Please note that all values here are machine-learned estimates of the indicated method's results, not actual calculations or measurements. Some random noise has been added.

Surrogate HSE06 predicts the stepwise interstitial binding energy for a single O interstitial added to a complex of one vacancy and three Si on adjoining lattice sites in Ge (remark: all defects neutral) to be 2.93 eV.
We report the surrogate HSE06 binding energy (neutral pair relative to its separate neutral parts, positive if bound) for a defect pair in bixbyite In2O3 with substitutional Ti on the In site next to P substituting for O as 1.0 eV.
Result for Au(001) on ZnF2(110) (rutile structure) with a sheet density of 1.3e15 S atoms per cm² trapped beneath the film (remark: this method failed a lab check: a work of adhesion's change between two substrates), surrogate r2SCAN+rVV10 level, relaxed adhesion energy (work per area to split the interface, minimized over which surface keeps the impurity): 0.2 J/m2.
In this work, the relaxed work of separation for the interface between In(101) and TiSi-ended Mn5Si3-type Ti5Si3(10-11) containing an amount of H equivalent to 3/4 ML (remark: not checked against measurements) at the surrogate r2SCAN level is 1.00 J/m2.
The entry for B at a site normally held by Si placed at the NiSi2 (fluorite type)-on-SiGe(110) interface (remark: an idealized interface) records the surrogate r2SCAN segregation energy (negative when the best interface site is more stable than a site inside the semiconductor) as -0.4 eV.
Result for Ca substituting for Si and H on the O sublattice side by side in zircon, ZrSiO4, surrogate HSE06 level, pair binding energy (energy of the isolated neutral defects minus that of the neutral pair): 2.91 eV.
